Read every value below as a machine-learned estimate of what the stated method would give, not as a calculation or measurement. Some random noise has been added.

For the binding energy (drop in energy from two distant neutral defects to one neutral pair) of a defect pair in InGaAs2 (P-4m2) with Cr on the In sublattice next to an extra Al atom between lattice sites, surrogate HSE06 yields about 1.06 eV.
In this work, the separation energy per unit area (after relaxation, impurity kept on the side that minimizes the energy) for the interface between W(110) and B-ended aluminium diboride-type ScB2(11-21) containing 9.5 atoms of F per square nanometre (remark: not checked against measurements) at the surrogate r2SCAN level is 0.6 J/m2.
For a cluster of one N substituted next to a vacancy in Si after capturing one Ag atom in an interstitial position (remark: all defects neutral), the interstitial trapping energy at the surrogate HSE06 level of theory is 4.6 eV.
The solute segregation energy (energy with the dopant at its preferred interface site less that with it in the semiconductor) obtained with surrogate r2SCAN for substitutional Sb at an interface site in the CuS2 (relaxed from COD 9000742)/Si(110) stack (remark: an idealized interface) is -0.5 eV.
The segregation energy (minimum dopant energy over interface sites minus its energy within the semiconductor) that surrogate r2SCAN assigns to the Al-on-Si substitution located at the Si(001)/Hf5Ge3 boundary (remark: an idealized interface) is -1.48 eV.
Method: surrogate r2SCAN; property: interfacial work of separation; structure: the Rh(111)/O-ended delafossite-type PdCoO2(0001) interface with an amount of S equivalent to 0.57 ML (remark: not checked against measurements); value: about 0.12 J/m².
As for a single S interstitial attached to a cluster of one C substituted next to a vacancy in Ge (Fd-3m), the sequential binding energy (energy with which the preformed neutral cluster holds one further neutral interstitial) with surrogate HSE06 comes out at 3.30 eV.
The value we adopt for the surrogate HSE06 pair stabilization energy (energy saved by combining two neutral defects into a neutral complex) of a complex of one Hf atom in place of a host Si atom and Nb at an interstitial site at nearest-neighbour separation in SiGe (F-43m) is 1.0 eV.
The short answer is that the surrogate HSE06 pair stabilization energy (energy saved by combining two neutral defects into a neutral complex) for the Co interstitial immediately neighbouring a single As atom replacing Ca in CaF2 (Fm-3m) is 2.7 eV.
The surrogate r2SCAN number for the relaxed interfacial work of separation of Rh(111) on lithium niobate-type LiNbO3(11-20) with B at 4.1 atoms per nm² trapped beneath the film (remark: not checked against measurements) is 1.5 J/m².
